ML estimates for possibly hypothetical materials (not calculations).

ML-DFT (r2SCAN) predicts that Ge as a dilute alloying solute in niobium (Nb) (Im-3m) has a heat of solution with respect to the pure elemental solute of -1.0 eV.